Crystal; Space group; Case; Method; Remark; Ionization potential [eV]
LaO3; C2/m, monoclinic; (001) surface, from the bulk band edges; ML-HSE06 hybrid DFT; -; 6.49
ordered ZnTe0.5S0.5; I-42d, tetragonal; (102) surface, from the bulk band edges; ML-HSE06 hybrid DFT; -; 6.03
MoSnP2O8; P2_1/m, monoclinic; (010) surface, from the bulk band edges; ML-HSE06 hybrid DFT; -; 6.55
SnGa4Sb2Te; I-42m, tetragonal; (102) surface, from the bulk band edges; ML-r2SCAN meta-GGA; -; 4.69
Ra2CaCl6; Immm; (110) surface, from the bulk band edges; ML-HSE06 hybrid DFT; -; 7.83
V2InFeO8; C2/m, monoclinic; (100) surface, from the bulk band edges; ML-r2SCAN+U; -; 8.96
rubidium phosphate (Rb3PO4); P6_3, hexagonal; (11-20) surface, from the bulk band edges; ML-HSE06 hybrid DFT; -; 4.43
HfMgF6; P-1, triclinic; (110) surface, from the bulk band edges; ML-HSE06 hybrid DFT; -; 11.79
Ba2YAlTe5; Cmc21; (130) surface, from the bulk band edges; ML-HSE06 hybrid DFT; -; 5.14
MgBaGe2O6; C2/c, monoclinic; (100) surface, from the bulk band edges; ML-HSE06 hybrid DFT; -; 6.51
Ru2MnSm2SrO10; C2/c, monoclinic; (001) surface, from the bulk band edges; ML-HSE06 hybrid DFT; 4f levels left out; 4.83
Ag(BiF6)F; Pnma; (011) surface, from the bulk band edges; ML-HSE06 hybrid DFT; -; 10.53